formula; space group; case; functional; specific surface energy [J/m²]
Mg2ScSbN4; I-42m, tetragonal; (102) facet; ML-DFT-r2SCAN; 1.75
GaBiO3; Amm2, orthorhombic; (031) facet; ML-DFT-r2SCAN; 0.95
MgAl2TiO6; P-3m1, trigonal; (01-13) facet; ML-DFT-r2SCAN; 1.29
Y3Si2; R-3, rhombohedral; (10-14) facet; ML-DFT-r2SCAN; 1.20
Ca2ZrS4; I4/mmm, tetragonal; (101) facet; ML-DFT-r2SCAN; 0.47
PdIr3; Pm-3m, cubic; (111) facet; ML-DFT-r2SCAN; 2.07
Hg3AsN; Cmcm, orthorhombic; (100) facet; ML-DFT-r2SCAN; 0.24
Mg(OH)Br; P63mc, hexagonal; (10-10) facet; ML-r2SCAN+rVV10; 0.44
Ta3Ni2N; P4132, cubic; (210) facet; ML-DFT-r2SCAN; 2.87
YGe3N3; P-62m, hexagonal; (0001) facet; ML-DFT-PBEsol; 0.39
ZnScGaTe4; I-4; (101) surface; ML-DFT-r2SCAN; 0.32
Hf3Ni7; C2/m, monoclinic; (11-1) facet; ML-DFT-r2SCAN; 2.39